Estimated by a model fitted to DFT

Fm-3m HoS(100) on I4/mmm Sr2ZnN2(001); ML-predicted r2SCAN+rVV10 (remark: this method failed a lab check: work of separation); work of interfacial separation: 1.78 J/m²
P-3m1 NiTe2(0001) on Im-3m V(110); ML-predicted r2SCAN+rVV10; work of interfacial separation: 2.67 J/m²
P63/mmc Co(0001) on Fm-3m ThP(100); ML-predicted r2SCAN+rVV10; work of interfacial separation: 2.75 J/m²
orthorhombic NiB(110)/TiSi2(021) [Cmcm] interface; ML-predicted r2SCAN+rVV10; work of interfacial separation: 3.29 J/m²
cubic TaIr3(100)/rhombohedral PdCoO2(01-15) interface; ML-predicted r2SCAN+rVV10; work of interfacial separation: 4.17 J/m²
Ce(001)/WB(112) (α-MoB structure); ML-predicted r2SCAN+rVV10 (remark: this method has passed no lab check, and failed one on pairs that react); work of separation (WoS): 3.6 J/m²
hexagonal YSi2(10-11)/tetragonal Y2BiO2(001) interface; ML-predicted r2SCAN+rVV10; work of interfacial separation: 1.9 J/m²
hexagonal PtSb(10-10)/tetragonal CuGaSe2(101) interface; ML-predicted r2SCAN+rVV10 (remark: this method failed a lab check: work of separation); work of interfacial separation: 0.63 J/m²